Machine-learning estimates, not calculations

formula  symmetry  system  method  remark  result
α-Al2O3  R-3c  pair made of selenium on the oxygen site and a beryllium interstitial  ML-DFT-HSE06  shallow levels aren't counted  transition level above valence band (+2/0) 5.87 eV
baddeleyite-type HfO2  -  pair made of beryllium on the hafnium site and calcium on the hafnium site  surrogate DFT-HSE06  shallow levels aren't counted  transition level below conduction band (+1/0) 5.09 eV
rutile GeO2  P42/mnm  O on Ge's site next to S on O's site  ML-DFT-HSE06  shallow levels aren't counted  transition level above valence band (+2/+1) 1.12 eV
indium gallium zinc oxide InGaZnO4  P2/m  pair made of potassium on the indium site and silicon on the indium site, long-range-ordered alloy  surrogate DFT-HSE06  -  binding energy (positive if they attract) (Fermi level at the conduction band's bottom) 1.13 eV
fluorite-type CaF2  Fm-3m  calcium-vacancy-assisted migration of calcium-site niobium, charge state -1  ML-DFT-r2SCAN  -  migration barrier 2.6 eV
alpha-quartz SiO2  P3221  interstitial Cu next to interstitial H  surrogate DFT-HSE06  -  binding energy (positive if they attract) (Cu_i(-1) + H_i(-1) → Cu_i–H_i(-2)) -0.35 eV
Si  -  pair made of a titanium substitutional and an oxygen interstitial  ML-DFT-HSE06  -  binding energy (positive if they attract) (between neutral defects) 0.36 eV
c-In2O3  -  pair made of sodium on the indium site and a fluorine interstitial  ML-estimated DFT-HSE06  -  binding energy (positive if they attract) (Na_In(-2) + F_i(-1) → Na_In–F_i(-3)) -0.39 eV
3C-SiC  F-43m  pair made of gallium on the carbon site and sulfur on the carbon site  surrogate DFT-HSE06  shallow levels aren't counted  transition level above valence band (+2/+1) 0.44 eV
sinoite (Si2N2O)  -  pair made of a nitrogen-on-silicon antisite defect and a vacant oxygen site  ML-DFT-HSE06  -  binding energy (positive if they attract) (N_Si(-3) + v_O(0) → N_Si–v_O(-3)) 2.06 eV
zinc-blende BN  F-43m  cobalt diffusing interstitially, charge state 0  estimated DFT-r2SCAN  -  migration barrier 0.88 eV
tetragonal ZrO2  P42/nmc  chromium diffusing interstitially, charge state +3  ML-DFT-HSE06  -  migration barrier 2.4 eV
zinc-blende Si0.5Ge0.5  -  pair made of lanthanum on the silicon site and a nickel interstitial, long-range-ordered alloy  ML-DFT-HSE06  -  binding energy (positive if they attract) (La_Si(+1) + Ni_i(0) → La_Si–Ni_i(+1)) 0.57 eV
Ge  -  germanium-vacancy-assisted migration of germanium-site carbon, charge state -1  ML-DFT-r2SCAN  -  migration barrier 2.24 eV
magnesium oxide MgO  -  pair made of lanthanum on the magnesium site and a fluorine interstitial  surrogate DFT-HSE06  -  binding energy (positive if they attract) (between neutral defects) 6.25 eV
rutile (TiO2)  -  pair made of rhenium on the titanium site and yttrium on the titanium site  ML-DFT-HSE06  shallow levels aren't counted  transition level above valence band (-1/-2) 3.37 eV
ordered Hf0.5Zr0.5O2  Pc  pair made of sulfur on the oxygen site and zinc on the zirconium site, long-range-ordered alloy  ML-predicted DFT-HSE06  -  binding energy (positive if they attract) (between neutral defects) 4.03 eV
GaN  P63mc  Ni migration by the interstitial mechanism, wurtzite, charge +1  ML-DFT-r2SCAN  -  migration barrier 0.83 eV
gallium arsenide GaAs  -  pair made of hafnium on the gallium site and nitrogen on the arsenic site  surrogate DFT-HSE06  shallow levels aren't counted  transition level above valence band (+1/0) 1.19 eV
hexagonal La2O3  -  pair made of beryllium on the lanthanum site and nitrogen on the oxygen site  ML-estimated DFT-HSE06  -  binding energy (positive if they attract) (Be_La(-1) + N_O(+4) → Be_La–N_O(+3)) 2.37 eV
wurtzite AlN  P63mc  Cl on N's site next to a vacancy of Al  surrogate DFT-HSE06  -  binding energy (positive if they attract) (Fermi level at the valence band's top) 1.36 eV
rhombohedral AlLaO3  R-3c  platinum diffusing interstitially, charge state +2  estimated DFT-r2SCAN  -  migration barrier 1.94 eV
beta-Ga2O3  C2/m  Fe on Ga's site next to interstitial Cu  ML-estimated DFT-HSE06  -  binding energy (positive if they attract) (between neutral defects) 1.22 eV
2H-MoS2  P63/mmc  Sn on Mo's site next to Ta on Mo's site  estimated DFT-HSE06  shallow levels aren't counted  transition level above valence band (-1/-2) 0.61 eV